compound & symmetry & case & functional & remark & transition level below conduction band (0/-1) [eV] \\
\hline
CaIn₂GeP₄ & I4̄2m, No. 121 & substitutional Ba impurity at the P site (Ba(P)) & ML-r2SCAN with HSE06 band edges & further charges may be stable & 0.59 \\
silver dimolybdate & P1̄, No. 2 & substitutional Hf impurity at the Mo site (Hf(Mo)) & ML-r2SCAN with HSE06 band edges & further charges may be stable & 2.25 \\
calcium zinc arsenide (CaZn₂As₂) & P3̄m1, No. 164 & substitutional Cu impurity at the Zn site (Cu(Zn)) & ML-r2SCAN with HSE06 band edges & further charges may be stable & 1.23 \\
GaAs & P63mc & Sn on As's site & ML-HSE06 & further charges may be stable & 1.23 \\
Ti3ICl7 & Cm & I on Ti's site & ML-r2SCAN+rVV10 with HSE06 band edges & further charges may be stable & 0.70 \\
ZnAlPSe & R3m & F on Se's site & ML-HSE06 & further charges may be stable & 0.87 \\
gallium(III) sulfide & Cc, No. 9 & substitutional P impurity at the S site (P(S)) & ML-HSE06 & further charges may be stable & 2.09 \\
cadmium zinc telluride (Cd₃ZnTe₄) & P4̄3m, No. 215 & substitutional Li impurity at the Zn site (Li(Zn)) & ML-DD-RSH-CAM & further charges may be stable & 1.73 \\
thallium lutetium sulfide (TlLuS₂) & R3̄m, No. 166 & Tl-site vacancy (V(Tl)) & ML-HSE06 & further charges may be stable & 1.97 \\
InB₂P₃ & P3₂21, No. 154 & substitutional S impurity at the P site (S(P)) & ML-HSE06 & further charges may be stable & 0.01 \\
GdAgP₄O₁₂ & P2₁/c, No. 14 & substitutional Eu impurity at the Gd site (Eu(Gd)) & ML-r2SCAN with HSE06 band edges & further charges may be stable & 2.53 \\
CaCuSF & P4/nmm, No. 129 & Cu-site vacancy (V(Cu)) & ML-HSE06 & further charges may be stable & 2.85 \\